All values below are estimates from a machine-learned model of what the named method would give, not calculations or measurements. Some random noise has been added.

For the segregation energy (best interface site versus semiconductor bulk, negative values favour pile-up) of fluorine at an interstitial site at the interface that Ge(100) forms with LaRh3 (remark: an idealized interface), surrogate r2SCAN yields -2.38 eV.
We consider the Cr-Fe pair (Cr_i–Fe_i) in tetragonal germanium dioxide, for which the surrogate HSE06 binding energy of the complex for neutral pair from neutral constituents (positive means attraction) is about 0.1 eV.
Note on an interface between TiAl3 and Si(111) containing the Ti_i defect (remark: an idealized interface): interfacial segregation energy with surrogate r2SCAN is about -1.5 eV.
At the surrogate r2SCAN level, the relaxed separation work for ZrSiO4(100) (zircon structure) coated with Sn(100), with hydrogen at an areal density of 7.6 nm^-2 at the boundary (remark: not checked against measurements) is 0.24 J m-2.
The surrogate r2SCAN data give the dopant segregation energy for an interstitial tantalum atom at the interface of Si(100) with an overlayer of Ca5Ge3 (remark: an idealized interface) as -1.8 eV.
In this work, the separation energy per unit area (after relaxation, impurity kept on the side that minimizes the energy) for an interface holding a sheet density of 7.2e14 carbon atoms per cm² between Ca(111) and Al-terminated Ti2AlC(0001) (211 MAX structure) (remark: this method has passed no lab check, and failed one on pairs that react) at the surrogate r2SCAN+rVV10 level is about 1.5 J m-2.
The surrogate HSE06 value of the pair binding energy (neutral defects, isolated defects minus complex) for Ru on Si's site next to interstitial Al in zinc-blende SiGe (F-43m, an ordered alloy) is about 2.11 eV.
